Estimates, from a fitted model

# ML-estimated dielectric constant; ML-estimated elastic modulus [GPa]; ML-estimated total thermal conductivity [W/(m K)]
Nb3LaSr3S12: 24.1 65 0.74
GdLuO3 (Pnma): 24.6 202 2.31
Fe3Yb2Gd3O12: 20.9 179 3.91
Ba0.01Pb0.99Se: 253 67 1.68
BaEr4Ge2I6: 14.5 36.2 0.58
ZnGdPS: 16.8 105 2.47
Nb2SnMgO8 (P2/c): 18.4 187 3.32
BeAlGeO5H: 7.1 217 6.5
Nb3YBa3O12: 43.0 159 1.03
Ti2Pr2SiO9: 26.3 176 1.66
CuSn0.31Ti0.69O3: 32.4 171 2.54
CaW0.98Mo0.02O4: 10.5 93 3.29
Pb2Cs11I15: 6.5 12.8 0.357
MnXeF4: 5.3 27.8 1.41
Pb0.91Sn0.09Te: 430 61 1.64
YbCr0.95Fe0.05O3: 20.5 244 4.67
ScCo2TaO6: 19.2 208 3.61
FeTeMoO6: 14.6 77 1.87
K0.95Na0.05Br: 4.95 19.2 2.31
Rb2SrTa2O7: 35.3 144 1.77
ordered BaI1.75Cl0.25: 9.2 27.3 0.66
NiY2S4: 16.1 93 1.88
TaSnYO6: 18.8 212 4.56
Zn8La3Li9K2P12: 18.0 101 2.36
Nb2ZrPbO8: 84 152 1.40
zinc monoiodide (F-43m): 7.2 24.4 2.56
AgTa0.81Nb0.19S3: 58 90 1.00
SrCl2F6: 4.66 21.7 1.02
Pb0.95Mg0.05TiO3: 103 111 2.40
PbTi0.14Sn0.86O3 (P4mm): 140 125 2.13
Mg5Ta4Cr3O24: 13.5 157 3.03
KS3Sb: 12.7 24.9 1.25